ML-r2SCAN+rVV10 gives amorphous Ta9S91 (remark: a learned potential made the glass) a Young's modulus (Y) of 13 GPa.
ML-r2SCAN+rVV10 gives amorphous 74SnO$_{2}$·16ZnO·10HfO$_{2}$ (remark: a learned potential made the glass) a Young's modulus (Y) of 127 GPa.
ML-r2SCAN meta-GGA predicts that amorphous Ni$_{70}$Y$_{20}$Nb$_{10}$ (remark: a learned potential made the glass; the modulus is about 15% above a fully relaxed glass's) has a Young's modulus (Y) of 91 GPa.
ML-r2SCAN+rVV10 gives amorphous Si$_{0.58}$Ca$_{0.42}$O$_{0.874}$N$_{0.471}$ (remark: a learned potential made the glass) a Young's modulus (Y) of 101 GPa.
ML-r2SCAN+rVV10 gives amorphous 71.3ZnO·10.5La$_{2}$O$_{3}$·6.4Li$_{2}$O·11.7SiO$_{2}$ (remark: a learned potential made the glass) a Young's modulus (Y) of 81 GPa.
ML-r2SCAN+rVV10 gives amorphous Zr73Nb12Zn9Si6 oxide (remark: a learned potential made the glass) a Young's modulus (Y) of 126 GPa.
ML-r2SCAN+rVV10 gives amorphous Ge36Te41S23 (remark: a learned potential made the glass) a Young's modulus (Y) of 23 GPa.
ML-r2SCAN+rVV10 predicts that amorphous K57La25Si18 oxynitride with 43% N (remark: a learned potential made the glass) has a Young's modulus (Y) of 43 GPa.
ML-r2SCAN+rVV10 gives amorphous Hf40Zr34La21Ta5 oxide (remark: a learned potential made the glass) a Young's modulus (Y) of 123 GPa.
ML-r2SCAN+rVV10 gives amorphous Al$_{42}$N$_{58}$ (3.318 g/cc) (remark: a learned potential made the glass) a Young's modulus (Y) of 433 GPa.
ML-r2SCAN+rVV10 gives amorphous Ni53Ga47 oxide (remark: a learned potential made the glass) a Young's modulus (Y) of 107 GPa.
ML-r2SCAN+rVV10 predicts that amorphous Si83La11P6 oxynitride with 19% N (remark: a learned potential made the glass) has a Young's modulus (Y) of 89 GPa.
ML-r2SCAN+rVV10 gives amorphous 29Al$_{2}$O$_{3}$·51.6CaO·19.4SiO$_{2}$ (remark: a learned potential made the glass) a Young's modulus (Y) of 89 GPa.
ML-r2SCAN+rVV10 gives amorphous 85GeO$_{2}$·15TiO$_{2}$ (remark: a learned potential made the glass) a Young's modulus (Y) of 45 GPa.
ML-r2SCAN+rVV10 predicts that amorphous Ge$_{17}$As$_{19}$Se$_{64}$ (remark: a learned potential made the glass) has a Young's modulus (Y) of 14 GPa.
ML-r2SCAN meta-GGA predicts that amorphous Ni76Ta24 (remark: a learned potential made the glass; the modulus is about 15% above a fully relaxed glass's) has a Young's modulus (Y) of 144 GPa.
ML-r2SCAN+rVV10 gives amorphous Te$_{23}$Se$_{77}$ (remark: a learned potential made the glass) a Young's modulus (Y) of 14 GPa.
ML-r2SCAN+rVV10 predicts that amorphous Y49B30La13Ta8 oxide (remark: a learned potential made the glass) has a Young's modulus (Y) of 95 GPa.
ML-r2SCAN+rVV10 predicts that amorphous 43.2ZrO$_{2}$·43.2HfO$_{2}$·13.6Al$_{2}$O$_{3}$ (remark: a learned potential made the glass) has a Young's modulus (Y) of 146 GPa.
ML-r2SCAN+rVV10 gives amorphous As$_{11}$Sb$_{49}$Se$_{20}$S$_{20}$ (remark: a learned potential made the glass) a Young's modulus (Y) of 24 GPa.
ML-r2SCAN+rVV10 gives amorphous Al$_{55}$B$_{32}$O$_{13}$ (2.113 g/cc) (remark: a learned potential made the glass) a Young's modulus (Y) of 130 GPa.
ML-r2SCAN+rVV10 predicts that amorphous Ga$_{18}$Ge$_{64}$S$_{18}$ (remark: a learned potential made the glass) has a Young's modulus (Y) of 81 GPa.
ML-r2SCAN+rVV10 gives amorphous Si$_{16}$Sb$_{33}$Te$_{11}$Se$_{40}$ (remark: a learned potential made the glass) a Young's modulus (Y) of 18 GPa.
ML-r2SCAN+rVV10 gives amorphous 43.9Ga$_{2}$O$_{3}$·37.4ZnO·18.7GeO$_{2}$ (remark: a learned potential made the glass) a Young's modulus (Y) of 99 GPa.